Br in Ag at 700 K; ML-r²SCAN; grain-boundary segregation free energy ΔG_seg -0.51 eV
Pd(In) alloy at 450 K; ML-r²SCAN; grain-boundary segregation free energy ΔG_seg -0.12 eV
Ir in Ni at 800 K; ML-r²SCAN; grain-boundary segregation free energy ΔG_seg -0.21 eV
Rh(Sn) alloy at 700 K; ML-r²SCAN; grain-boundary segregation free energy ΔG_seg -0.53 eV
chlorine in aluminum at 850 K; ML-r²SCAN; grain-boundary segregation free energy ΔG_seg -1.39 eV
Ir in Au at 450 K; ML-r²SCAN; grain-boundary segregation free energy ΔG_seg -0.06 eV
Au(In) alloy at 850 K; ML-r²SCAN; grain-boundary segregation free energy ΔG_seg -0.24 eV
Al(Li) alloy at 900 K; ML-r²SCAN; grain-boundary segregation free energy ΔG_seg -0.20 eV
Ag(Sn) alloy at 650 K; ML-r²SCAN; grain-boundary segregation free energy ΔG_seg -0.14 eV
Al(Au) alloy at 400 K; ML-r²SCAN; grain-boundary segregation free energy ΔG_seg -0.47 eV
In in Al at 500 K; ML-r²SCAN; grain-boundary segregation free energy ΔG_seg -0.51 eV
Pt(S) alloy at 800 K; ML-r²SCAN; grain-boundary segregation free energy ΔG_seg -1.16 eV